# Surrogate-model predictions for real and hypothetical materials

ML-r2SCAN gives a-Si0.71La0.18Sc0.11O1.86 (remark: a learned potential made the glass) an estimated band gap including tail states of 4.5 eV.
ML-r2SCAN gives orthorhombic LaMg2Ru (space group Cmcm) a bare plasma frequency ω_pl of 3.2 eV.
ML-r2SCAN gives an isolated Zr solute atom in cubic Mo (space group Im-3m) an enthalpy of dissolution of the solute from its elemental form of -0.2 eV.
ML-r2SCAN predicts that amorphous Fe0.48Ni0.3Hf0.22 alloy (remark: a learned potential made the glass) has a ΔE_form of -0.1 eV atom⁻¹.
ML-r2SCAN gives the (0001) trigonal CaAl2Ge2O8 surface (space group P-3c1) a surface energy γ of 1.0 J/m².
ML-r2SCAN gives monoclinic Ca2YMgS4 (space group P2/m) a bulk elastic modulus of 72 GPa.
ML-r2SCAN gives tetragonal Lu3Ag2BiO7 (space group P4/nbm) a modulus of rigidity of 35 GPa.
ML-r2SCAN+rVV10 predicts that an isolated Al solute atom in hexagonal C (space group P6_3/mmc) has an enthalpy of dissolution of the solute from its elemental form of 6.0 eV.
ML-r2SCAN+rVV10 predicts that C8H20InCuI5N (space group P-1) has an estimated band-gap energy of 2.3 eV.
ML-r2SCAN+rVV10 predicts that Na5SbSe (space group P4/mmm) has a modulus of rigidity of 16 GPa.
ML-r2SCAN+rVV10 gives amorphous Ti56Y24Ta20 oxide (remark: a learned potential made the glass) a tensile modulus of 116 GPa.
ML-HSE06 gives the point defect Al_Zn in cubic CdZn3Te4 (space group P-43m) (remark: further charges may be stable) a (+/0) defect level above the top of the valence band of 2.0 eV.
ML-r2SCAN predicts that CaPd7Te2 (space group I4mm) has an estimated band-gap energy of 0.0 eV.
ML-r2SCAN predicts that (Rb,Mo)O_x-inserted amorphous SiO2/HfO2 (inserted cations: 75% Rb, 25% Mo) (remark: a learned potential made the glass; this method failed a lab check; the HfO2 is largely crystalline) has a V_t shift of -1.65 V.
ML-r2SCAN gives triclinic NH4ZnBP2O8 (space group P-1) an optical dielectric constant calculated with r2SCAN of 2.5.
ML-r2SCAN+rVV10 predicts that tetragonal CF4 (space group I-42m) has an average electron effective mass of 0.9 m0.
ML-r2SCAN+rVV10 with HSE06 band edges predicts that the point defect Br_Se in hexagonal WSe2 (space group P6_3/mmc) (remark: further charges may be stable) has a (0/−) defect level above the top of the valence band of 1.5 eV.
ML-r2SCAN with HSE06 band edges gives the point defect Pt_i in monoclinic Cs2C2O4 (space group P2_1/c) (in the growth that favours it most) (remark: further charges may be stable) a defect formation energy with E_F halfway between the VBM and CBM of 3.2 eV.
ML-r2SCAN predicts that a-GeTiTeZrOx (Ge:Ti:Te:Zr = 56:25:13:6) (remark: a learned potential made the glass) has a DC dielectric constant of 11.
ML-r2SCAN predicts that PdSn on CdS(0001) has a specific interfacial energy of 0.8 J/m².
ML-r2SCAN+rVV10 predicts that the PtTe2/1L Bi2Te3 junction has a work of adhesion W_adh for rigid separation of 0.3 J/m².
an ML model of a learned potential gives amorphous Si89Al11 oxynitride with 21% N a ρ of 2.5 g/cm³.
ML-r2SCAN predicts that a dilute S solute in In (space group I4/mmm) has an enthalpy of dissolution of the solute from its elemental form of 0.1 eV.
ML-r2SCAN predicts that a neutral V vacancy in VTe2 (space group Pa-3) (V-rich) has an energy of formation of 1.9 eV.
ML-r2SCAN predicts that monoclinic Na3Mg16AgAs12 (space group C2/c) has an E_f of -0.7 eV atom⁻¹.
ML-r2SCAN predicts that amorphous La36Sb9As3Se52 (remark: a learned potential made the glass) has a DC dielectric constant of 26.
ML-r2SCAN with HSE06 band edges gives the point defect H_i in monoclinic SrMoO4 (space group P2_1/c) (remark: further charges may be stable) a (0/−) defect level above the top of the valence band of 4.9 eV.
ML-r2SCAN gives monoclinic Co6Si6PdPt3Rh2 (space group Pm) a bulk elastic modulus of 214 GPa.
ML-HSE06 predicts that the point defect Se_Sc in tetragonal TlScSe4 (space group P4/nbm) (remark: further charges may be stable) has a (+/0) defect level above the top of the valence band of 0.1 eV.
ML-r2SCAN with HSE06 band edges predicts that the PdCu/Ge (110) interface (remark: this method failed a lab check) has a barrier height Φ_Bn of 0.6 eV.
ML-r2SCAN+rVV10 predicts that the (0001) hexagonal WPd2 surface (space group P6_3/mmc) has a surface energy γ of 2.0 J/m².
ML-r2SCAN gives the (01-12) rhombohedral CaAl2GeO6 surface (space group R-3) an ionization potential of 6.9 eV.